Q: What does ML-r2SCAN+rVV10 give for amorphous In2O3-ZnO-SnO2 (molar ratio 24.2:48.4:27.3) (remark: a learned potential made the glass)?
A: The formation energy is -1.70 eV/atom.

Q: What does ML-r2SCAN+rVV10 give for amorphous Zr19Te81 (remark: a learned potential made the glass)?
A: The formation energy is -0.25 eV/atom.

Q: What does ML-r2SCAN+rVV10 give for amorphous Nb17Se83 (at.%) (remark: a learned potential made the glass)?
A: The formation energy is -0.27 eV/atom.

Q: What does ML-r2SCAN+rVV10 give for amorphous SiO2–B2O3–PbO (90.2 mol% SiO2, 3.6 mol% B2O3, 6.2 mol% PbO) (remark: a learned potential made the glass)?
A: The formation energy is -2.89 eV/atom.